compound & space group & system & functional & remark & result \\
\hline
amorphous Hf47Fe42Ta11 oxide & - & - & ML-r²SCAN & a learned potential made the glass & εs 18.2 \\
copper indium sulfide (103) (I-42d)/tantalum pentoxide (100) (C2/c) & - & - & ML-r2SCAN+rVV10 & this method failed a lab check & interfacial work of separation 0.66 J/m2 \\
Cmcm Sr2Ta2O7(010) on P4/nmm BiOBr(001) & - & - & ML-r2SCAN+rVV10 with HSE06 band edges & - & VBO (Sr₂Ta₂O₇ − BiOBr) 0.51 eV \\
indium fluoride & R-3c & (10-10)-oriented surface, from the bulk band edges & ML-HSE06 & - & ionisation energy 12.06 eV \\
HfRu(110) (Pm-3m) deposited on KNdTe₂(0001) (R-3m) & - & - & ML-r2SCAN+rVV10 with HSE06 band edges & this method failed a lab check; 4f levels left out & ΦBn 1.74 eV \\
1L-SnS in contact with tantalum nitride (100) & - & - & ML-r2SCAN+rVV10 with HSE06 band edges & this method failed a lab check & ΦBn 0.72 eV \\
calcium gallate & P2₁/c & Mg_Ga, at the defect's most favorable μ limit & ML-r2SCAN with HSE06 band edges & further charges may be stable & midgap formation energy 1.32 eV \\
La6Bi2SbSe3 & C2/m & (100) surface & ML-r2SCAN+rVV10 & - & E_surf 0.67 J/m2 \\
HfZr₂SiO₈ & I-42m & Hᵢ & an ML model of the study of a defect (r2SCAN, against HSE06's band edges) & further charges may be stable & defect formation energy for a midgap Fermi level, minimized over the allowed atomic chemical potentials 1.15 eV \\
Sr₈MgW₃O₁₆ & C2/m & - & ML-r2SCAN+U & - & bulk modulus B0 130 GPa \\
amorphous Sb30Ge17Se53 & - & - & ML-r²SCAN & a learned potential made the glass & εs 21.8 \\
InO(OH) & Ima2 & - & ML-r²SCAN & - & lattice contribution to the thermal conductivity at 300 K (directional average, single isotope per element, r2SCAN + BTE) 15.3 W/m·K \\
NbPt₉In₂ & P4/mmm & V_In[0], under indium-rich conditions & ML-r²SCAN & - & E_form 2.71 eV \\
titanium carbide–α-Ga₂O₃(11-20) interface & - & - & ML-r2SCAN with HSE06 band edges & this method failed a lab check & ΦBn 0.30 eV \\
MgGa₂Al & P4/mmm & (1 0 4)-oriented surface & ML-r²SCAN & - & E_surf 0.69 J/m2 \\
ruthenium(0001) on top of tantalum disilicide (11−21) & - & - & ML-r2SCAN+rVV10 & this method failed a lab check & interfacial work of separation 4.90 J/m2 \\
Tb₃Ce₆N₈ & P-31m & - & ML-r2SCAN, quasi-harmonic to first order & - & direction-averaged linear expansion coefficient αL(300 K) computed with the r2SCAN functional 8.6 ppm/°C \\
calcium fluoride (110) (Fm-3m)/titanium trialuminide (001) (I4/mmm) & - & - & ML-r2SCAN+rVV10 & this method failed a lab check & interfacial work of separation 0.88 J/m2 \\
Zn(OH)₂·H₂O & P1 & V_Zn[0], under zinc-rich conditions & ML-r2SCAN+rVV10 & - & E_form 5.48 eV \\
amorphous SiO2/HfO2 with an oxide layer of 75% Ce and 25% Be & - & - & ML-r²SCAN & a learned potential made the glass; this method failed a lab check; the HfO2 is largely crystalline & ΔVT -0.424 V \\
amorphous Y56K25Zr19 oxide & - & - & ML-r2SCAN with HSE06's shift & a learned potential made the glass; this method failed a lab check & estimated Tauc-plot optical bandgap 5.05 eV \\
boron arsenide (110) (F-43m) on tin dioxide (100) (P4₂/mnm) & - & - & ML-r2SCAN+rVV10 with HSE06 band edges & - & VBO (BAs − SnO₂) 3.09 eV \\
TeS7Cl2 & Pnma & - & ML-r2SCAN+rVV10 & - & estimated E_gap 2.33 eV \\
Mo₃Ta on top of amorphous silica & - & - & ML-r²SCAN & a learned potential made the glass & unrelaxed W_sep 1.98 J/m2 \\